- PdGeSe (P2_1/c): ML-HSE06 hybrid DFT predicted bandgap energy 0.07 eV
- Au(111)/TiB(210) interface: ML-r2SCAN+rVV10 (remark: this method failed a lab check) work of separation 3.13 J m-2
- Th3B2N3 (Cmmm): ML-HSE06 hybrid DFT predicted bandgap energy 0.00 eV
- PdGe on ZnO(0001): ML-r2SCAN meta-GGA areal energy density of the interface 1.28 J m-2
- SrFeC2O6 (P-1): ML-r2SCAN+U electron effective mass m* 7.0 mₑ
- amorphous Sb24As7Se69: ML-r2SCAN with HSE06's shift (remark: a learned potential made the glass; this method failed a lab check) predicted optical band gap (Tauc) 1.26 eV
- a-Y0.6Nb0.4O1.9 on a GaN substrate: ML-r2SCAN with hybrid band edges (remark: a learned potential made the glass; this method failed a lab check) CBM of Y0.6Nb0.4O1.9 relative to GaN 1.15 eV
- a-AsSe (atomic ratio As:Se = 13:87): ML-r2SCAN+rVV10 (remark: a learned potential made the glass) E_form 0.06 eV atom⁻¹
- AgFeW4O14 (R3m): ML-HSE06 hybrid DFT clamped-ion dielectric permittivity ε(∞) 4.35
- LiAl2Co2AsPS8 (C2/m): ML-r2SCAN meta-GGA mean linear CTE at 300 K 12.7 ×10⁻⁶ K⁻¹
- amorphous SiO2/HfO2 interface modified by an oxide layer of 75 at.% Ba and 25 at.% Zr on a cation basis: ML-r2SCAN meta-GGA (remark: a learned potential made the glass; this method failed a lab check; the HfO2 is largely crystalline) Vt shift -1.134 V
- amorphous Si86Ti14 oxide: ML-r2SCAN meta-GGA (remark: a learned potential made the glass) predicted gap with tail states 3.97 eV